ML estimates (not simulated directly).

Formula	Theory	Remark	Young modulus [GPa]
amorphous Sb26Te56Se18	ML-r2SCAN+rVV10	a learned potential made the glass	20.4
amorphous B54Y16Nb16Ti14 oxide	ML-r2SCAN+rVV10	a learned potential made the glass	73